compound, method, remark, ΔVt [V]
amorphous SiO₂/HfO₂ gate stack with 50% Nd–50% Nb oxide dipole layer, ML-r2SCAN, a learned potential made the glass; this method failed a lab check; the HfO2 is largely crystalline, -0.31
amorphous SiO₂/HfO₂ gate stack with 75% Ti–25% Ag oxide dipole layer, ML-r2SCAN, a learned potential made the glass; this method failed a lab check; the HfO2 is largely crystalline, -0.38
amorphous SiO₂/HfO₂ gate stack with 75% Ti–25% Tm oxide dipole layer, ML-r2SCAN, a learned potential made the glass; this method failed a lab check; the HfO2 is largely crystalline, -0.07
amorphous SiO₂/HfO₂ gate stack with 75% Gd–25% Tl oxide dipole layer, ML-r2SCAN, a learned potential made the glass; this method failed a lab check; the HfO2 is largely crystalline, -0.64
amorphous SiO₂/HfO₂ gate stack with 50% Ba–50% Th oxide dipole layer, ML-r2SCAN, a learned potential made the glass; this method failed a lab check; the HfO2 is largely crystalline, -0.94
amorphous SiO₂/HfO₂ gate stack with 75% Li–25% Be oxide dipole layer, ML-r2SCAN, a learned potential made the glass; this method failed a lab check; the HfO2 is largely crystalline, -0.68
amorphous SiO₂/HfO₂ gate stack with 75% Sn–25% Ta oxide dipole layer, ML-r2SCAN, a learned potential made the glass; this method failed a lab check; the HfO2 is largely crystalline, -0.09
"amorphous SiO₂/HfO₂ interface with 10.9×10¹⁴ cations per cm² (50% B, 50% Sc) added as an oxide layer", ML-r2SCAN, a learned potential made the glass; this method failed a lab check; the HfO2 is largely crystalline, -0.17
amorphous SiO₂/HfO₂ gate stack with 50% Ac–50% Pm oxide dipole layer, ML-r2SCAN, a learned potential made the glass; this method failed a lab check; the HfO2 is largely crystalline, -0.58
amorphous SiO2/HfO2 with an oxide layer of 75% Pr and 25% C, ML-r2SCAN, a learned potential made the glass; this method failed a lab check; the HfO2 is largely crystalline, -0.56
amorphous SiO2/HfO2 with an oxide layer of 75% Tl and 25% Ta, ML-r2SCAN, a learned potential made the glass; this method failed a lab check; the HfO2 is largely crystalline, -0.97
amorphous SiO₂/HfO₂ gate stack with 75% Rb–25% Al oxide dipole layer, ML-r2SCAN, a learned potential made the glass; this method failed a lab check; the HfO2 is largely crystalline, -1.63